# A fitted model's guesses for possibly hypothetical materials

iron in aluminum at 500 K by ML-DFT-r2SCAN => ΔG_seg at grain boundaries -0.4 eV